Surrogate-model predictions

crystal  method  remark  interfacial work of separation [J/m^2]
R-3 MgPdF₆(0001) with a P6₃/mmc WS₂(0001) overlayer  estimated r2SCAN+rVV10  -  0.37
I4/mcm W5Si3(110) on Pm-3m ZrRh3(110)  estimated r2SCAN+rVV10  -  4.97
Ce(111) on TiSi-ended Ti5Si3(0001) (Mn5Si3 structure)  estimated r2SCAN+rVV10  this method has passed no lab check, and failed one on pairs that react  2.72
P6₃/mmc Ti₂AlN(0001) with a Fm-3m Ir(111) overlayer  estimated r2SCAN+rVV10  -  6.52